Estimates for ideal, clean interfaces

When Os(0001) deposited on Ti-ended PbTiO3(100) (tetragonal perovskite type) is calculated with ML-predicted r2SCAN+rVV10 (remark: this method failed a lab check: a work of adhesion's change between two substrates), the work of separation W_sep is 2 J/m2.

We ran ML-predicted r2SCAN+rVV10 on face-centered cubic Th(110)/cubic HfPdSn(110) (remark: this method failed a lab check: work of separation) and found that its work of separation W_sep is 2.7 J/m2.

We ran ML-predicted r2SCAN+rVV10 on cubic HfC(100)/monoclinic GeS2(001) (remark: this method failed a lab check: work of separation) and found that its work of separation W_sep is 0.7 J/m2.

When hexagonal Re(0001)/C49 ZrSi2(021) is calculated with ML-predicted r2SCAN+rVV10, the work of separation W_sep is 4.3 J/m2.

When cubic LuPd(100)/pyroxene-type BiGaO3(001) is calculated with ML-predicted r2SCAN+rVV10 (remark: this method failed a lab check: work of separation), the work of separation W_sep is 2.7 J/m2.

We ran ML-predicted r2SCAN+rVV10 on I4/mcm CuAl2(101) on Pnma LaRhO3(001) (remark: this method failed a lab check: work of separation) and found that its work of separation W_sep is 3.2 J/m2.

When hexagonal WN(10-12)/cubic GaSb(110) is calculated with ML-predicted r2SCAN+rVV10 (remark: this method failed a lab check: work of separation), the work of separation W_sep is 2.3 J/m2.

We ran ML-predicted r2SCAN+rVV10 on P213 ZrOS(110) on Fm-3m PbS(110) and found that its work of separation W_sep is 1 J/m2.

When R-3m Ba3P2O8(01-15) on I4/mmm BaO2(110) is calculated with ML-predicted r2SCAN+rVV10, the work of separation W_sep is 0.7 J/m2.

When Pm-3m ThTe(110) on I4/mmm Mn3Ga(001) is calculated with ML-predicted r2SCAN+rVV10, the work of separation W_sep is 2.4 J/m2.

We ran ML-predicted r2SCAN+rVV10 on tetragonal TaP(001)/body-centered cubic Mo(100) and found that its work of separation W_sep is 4.8 J/m2.

When cubic PbTiO3(110)/cubic ZnS(110) is calculated with ML-predicted r2SCAN+rVV10, the work of separation W_sep is 1.3 J/m2.